Machine-learning estimates, not calculations

SrTiO<sub>3</sub>(100) with a LaRu<sub>2</sub>(100) overlayer / estimated r2SCAN+rVV10 (remark: this method failed a lab check: work of separation) / work of separation: 2.5 J m⁻²